# Properties predicted by machine learning for possibly hypothetical materials

When La4GaPdSe5 [Pm-3m, no. 221] is calculated with ML-r2SCAN+rVV10, the Ranganathan–Ostoja-Starzewski anisotropy index is 1.34.
We ran ML-DFT (r2SCAN) on Ca8MnIn6Au2 [P-31m, no. 162] and found that its absorptive part of the interband relative permittivity at 0.5 eV is 80.
We ran ML-DFT (r2SCAN) on MgHfCr17 [R3m, no. 160] and found that its volumetric mass density is 6.84 g/cm3.
We ran ML-r2SCAN+rVV10 with HSE06 band edges on the ScPd3(111) [Pm-3m]/InSe(0001) [P6_3/mmc] contact (remark: this method failed a lab check) and found that its hole Schottky barrier is 1.00 eV.
When Mg6PdBi2 [P-62m] is calculated with ML-DFT (r2SCAN) (remark: probably metallic, and in good metals electrons carry most of the heat), the κ_min is 0.487 W/m·K.
When I4/mcm Zr2Ni(211) on Pm-3m ScRh3(110) is calculated with ML-r2SCAN+rVV10, the minimum distance across the interface d_min is 2.42 Å.
When CuMoF6 [P-1, no. 2] is calculated with ML-r2SCAN+U, the predicted V(∂E_g^dir/∂V) is -0.04 eV.
We ran ML-DFT (r2SCAN) on Cd(BrO3)2 [C2/c] (at 300 K) and found that its thermal-conductivity-weighted median phonon group velocity is 1.74 km s⁻¹.
When Zr8Ti3Bi4Sb [I4_1/acd, no. 142] is calculated with ML-DFT (r2SCAN), the absorptive part of the interband relative permittivity at 1 eV is 34.7.
We ran ML-r2SCAN+rVV10 shifted to the HSE06 gap on Y3Mg3ScZnTe10 [P1, no. 1] and found that its direct optical absorption onset E_onset at 10 μm⁻¹ is 2.56 eV.
When Y4Ru2In5 [P2/m, no. 10] is calculated with ML-DFT (r2SCAN), the density of states at the Fermi level is 0.62 per eV per atom.
When Mg3W2Rh [I-4m2, no. 119] is calculated with ML-DFT (r2SCAN), the optical absorption per unit volume of a small spherical particle in water between 400 and 700 nm is 11.1 μm²/μm³.
When Ni2AlO2(BO3) [Pbam, no. 55] is calculated with ML-r2SCAN+U shifted to the HSE06 gap, the direct optical absorption onset E_onset at 10 μm⁻¹ is 5.48 eV.
We ran ML-DFT (r2SCAN) on Ba2ZnGa [P21/m] and found that its stiffness coefficient c66 is 12.5 GPa.
We ran ML-r2SCAN+U on K8CoO6 [P6_3cm, no. 185] (evaluated at temperature T = 300 K) and found that its frequency at which the normalised accumulated lattice thermal conductivity reaches 50% is 41.2 cm^-1.
We ran ML-DFT (r2SCAN) on CuRh2Mg2 [I4/mmm] and found that its elastic modulus is 151 GPa.
We ran ML-DFT (r2SCAN) on Ta3Ir4Mn2 [Pc, no. 7] and found that its DOS(E_F) (with SOC) is 0.518 per eV per atom.
When Ir5Ni2B4 [Cm, no. 8] is calculated with ML-DFT (r2SCAN), the unscreened intraband plasma energy is 3.63 eV.
We ran ML-DFT (r2SCAN) on Ta3Nb7ZnSb4 [P4/nmm] and found that its CIELAB lightness is 78.2.
We ran ML-DFT (r2SCAN) on CoNiMg4Ga2 [P4/mmm] and found that its μ_0M is 0.003 T.
When MnFe2B2 [Cmmm, no. 65] is calculated with ML-DFT (r2SCAN), the bulk modulus under hydrostatic loading is 222 GPa.
When Ba2CdGa7 [P-4m2, no. 115] is calculated with ML-DFT (r2SCAN) (remark: probably metallic, and in good metals electrons carry most of the heat), the κ_min is 0.575 W/m·K.
When a TaNi2(112) [I4/mmm]/ScN(100) [Fm-3m] stack is calculated with ML-r2SCAN+rVV10, the interface dipole is 1.21 eV.
When Ca3B2N4 [Pm-3m] is calculated with ML-DFT (r2SCAN), the pressure derivative of the band gap is 24 meV/GPa.